Surrogate-model predictions

With ML-DFT-HSE06, we obtain for a nearest-neighbor Ti_{Hf}–W_{Hf} pair in HfO2 [No. 29] a binding energy of the complex ((Ti_{Hf}-W_{Hf})⁸⁻ formed from Ti_{Hf}²⁻ + W_{Hf}⁶⁻, positive = bound) of -1.3 eV.

Calculations on a nearest-neighbor V_{N}–K_{i} pair in α-GaN with ML-DFT-HSE06 yield a binding energy of the complex ((V_{N}-K_{i})¹⁺ formed from V_{N}⁰ + K_{i}¹⁺, positive = bound) of 0.69 eV.